Estimates, from a fitted model

For each compound: ML-estimated refractive index n; ML-estimated enthalpy of formation from the elements [eV/at.]; ML-estimated band gap energy [eV]
RbInO₂: 1.92 -1.82 3.63
BaSi₂H₂Br₂O₁₁: 1.69 -1.53 5.30
Fe₁.₀₅Mn₀.₀₁Ge₀.₃₈₄Si₀.₅₇₆H₆O₆: 1.66 -1.46 3.39
BaKF3: 1.41 -3.67 10.03
Y₀.₉₉₈Dy₀.₀₀₂PO₄: 1.74 -3.42 8.56
Cs2MgH12P2O14 [P21/c]: 1.49 -1.71 6.42
Cd0.6Cu0.4GeO3: 1.91 -1.66 3.17
SiAg₂Te₃: 3.02 -0.13 0.88
CsFeP₃F₁₈: 1.32 -2.80 4.52
SrH₂ICO₃: 1.77 -1.65 4.03
Nb0.7Ta0.3BO4 [I41/amd]: 2.27 -2.89 4.38
Y₃PS₃: 2.74 -2.23 1.85
TlInSb₄Se₅S₃: 3.70 -0.35 1.31
Y₂Cd₄S₇: 2.45 -1.35 2.58
Cs₂Ca₂Se₃O₁₂: 1.59 -1.80 4.93
SrNi(SiO₃)₂: 1.73 -2.87 4.71
NH4Sb0.7As0.3O3: 1.68 -0.91 4.16
KBiC₂N₂: 2.07 0.02 2.61
Na2CuCl2O7 [C2/c]: 1.56 -0.72 3.00
NaHgCl₃(K₂O)₂ [No. 62]: 1.62 -1.69 3.03
Cd₀.₇Zn₀.₃O: 2.23 -1.45 2.61
Y₂Cr₃In₃O₂F₂₀: 1.57 -3.17 3.73
Al₀.₅Fe₀.₅Cl₃: 1.86 -1.42 2.57